Approximate values from a learned model for possibly hypothetical materials

an ML model of a learned potential predicts that amorphous Si52La48 oxide has a mass density ρm of 4.46 g/cm³.
ML-r2SCAN meta-GGA gives Ti3InGaAg2Au2 [R3m, no. 160] a K0 of 118 GPa.
ML-r²SCAN and HSE06 predicts that La3O3S [Cm, no. 8] has an εs of 20.6.
ML-r2SCAN meta-GGA gives NiSi deposited on AlSb(110) an interfacial energy σ of 1.05 J m-2.